In place of calculations or measurements, all entries below give a machine-learned model's estimate of what the named method would yield. Some random noise has been added.

Applied to Cr at an interstitial site at the interface of Si (111) with an overlayer of Hf3Si2 (remark: an idealized interface), ML-estimated r2SCAN gives the interfacial dopant segregation energy as about -2.2 eV.
The predicted segregation energy (minimum dopant energy over interface sites minus its energy within the semiconductor) for one O atom in an interstitial position located at the SiGe3 (001)/a-Y0.8Ta0.2O1.7 boundary (remark: an idealized interface; a learned potential made the glass), using ML-estimated r2SCAN, is -0.93 eV.
For reference, the ML-estimated r2SCAN segregation energy per atom (most stable interface position minus a position inside the semiconductor) for an interstitial Mn atom at the interface between Lu5Si3 and Si (100) (remark: an idealized interface) is -1.81 eV.
The segregation energy (dopant energy at the best interface site minus that inside the semiconductor) obtained with ML-estimated r2SCAN for a single Be atom replacing Si at the junction of Mo3Ge and Si (100) (remark: an idealized interface) is -1.5 eV.
The ML-estimated r2SCAN prediction for the segregation energy (dopant energy at the best interface site minus that inside the semiconductor) of a-Si0.7Ge0.3O2 on Si (100) with interstitial Hf at the interface (remark: an idealized interface; a learned potential made the glass) is -3.4 eV.
The value we adopt for the ML-estimated r2SCAN segregation energy per dopant atom of the a-Ho2Si2O7/Si (100) heterointerface hosting one S atom in place of a host Si atom (remark: an idealized interface; a learned potential made the glass) is -1.74 eV.
For the CuAl/Si (100) heterointerface hosting a single vanadium interstitial (remark: an idealized interface), the ML-estimated r2SCAN segregation energy per atom (most stable interface position minus a position inside the semiconductor) is -2.0 eV.
This section concerns the YGa (relaxed from COD 2310244)/Si (111) heterointerface hosting the Ta_i defect (remark: an idealized interface), whose dopant segregation energy (positive if the dopant prefers the semiconductor interior to every interface site) in ML-estimated r2SCAN is -2.9 eV.
Next is the TiN (rock salt)/Ge (110) interface with a single Sb atom replacing Ge (remark: an idealized interface), where ML-estimated r2SCAN puts the interface segregation energy (lowest-energy interface site minus semiconductor bulk site) at -1.3 eV.
Evaluating the segregation energy per atom (most stable interface position minus a position inside the semiconductor) for the Nb3Pt/Si (100) interface with S at an interstitial site (remark: an idealized interface) with ML-estimated r2SCAN gives about -2.4 eV.
